Estimates for ideal, clean interfaces

the Li(110)/SrRuO₃(010) interface was studied in ML-predicted r2SCAN+rVV10, where its work per unit area to separate the interface into two free surfaces equals 3.47 J m-2.
the Ba₂Nb₅O₉(001)/ZnSe(110) interface was studied in ML-predicted r2SCAN+rVV10 (remark: this method failed a lab check: work of separation), where its work per unit area to separate the interface into two free surfaces equals 0.77 J m-2.
Within ML-predicted r2SCAN+rVV10, the YP(100)/α-W(100) interface is found to have a work per unit area to separate the interface into two free surfaces of 2.78 J m-2.
Within ML-predicted r2SCAN+rVV10, Im-3m K(111) on P63/mmc Tm(0001) is found to have a work per unit area to separate the interface into two free surfaces of 0.75 J m-2.
Within ML-predicted r2SCAN+rVV10, Cmcm ZrSi(001) on R-3m LaSb5O12(10-14) (remark: this method failed a lab check: work of separation) is found to have a work per unit area to separate the interface into two free surfaces of 2.52 J m-2.
Within ML-predicted r2SCAN+rVV10, K(110) on MoB2(01−12) (rhombohedral MoB2 structure) (remark: this method has passed no lab check, and failed one on pairs that react) is found to have a reversible work per unit area to separate the interface into two free surfaces of 1.34 J m-2.
the SrMg(110)/cubic LaAlO₃(110) interface was studied in ML-predicted r2SCAN+rVV10 (remark: this method failed a lab check: work of separation), where its work per unit area to separate the interface into two free surfaces equals 1.16 J m-2.
the Cr₂AlC(101̄0)/Ni₃Se₂(101̄1) interface was studied in ML-predicted r2SCAN+rVV10, where its work per unit area to separate the interface into two free surfaces equals 1.49 J m-2.
Within ML-predicted r2SCAN+rVV10, the BaAg₅(101̄0)/VTc(111) interface is found to have a work per unit area to separate the interface into two free surfaces of 2.63 J m-2.
the hexagonal NbN(101̄1)/Ni₅Ge₃(110) interface was studied in ML-predicted r2SCAN+rVV10, where its work per unit area to separate the interface into two free surfaces equals 3.46 J m-2.
the NbB₂(101̄1)/Na₂Te(111) interface was studied in ML-predicted r2SCAN+rVV10 (remark: this method failed a lab check: work of separation), where its work per unit area to separate the interface into two free surfaces equals 0.69 J m-2.
Within ML-predicted r2SCAN+rVV10, P-31c Ti3O(10-10) on Fd-3m ZrMo2(111) is found to have a work per unit area to separate the interface into two free surfaces of 4.49 J m-2.